Estimated by a model fitted to DFT

| Compound | Method | Remark | Interfacial work of separation [J m-2] |
|---|---|---|---|
| orthorhombic CoGe2 (110) on tetragonal InPS4 (100) | ML-estimated r²SCAN+rVV10 | this method failed a lab check: work of separation | 1.12 |
| trigonal Er2O2Se (01-11) on monoclinic GdNbO4 (010) | ML-estimated r²SCAN+rVV10 | - | 0.88 |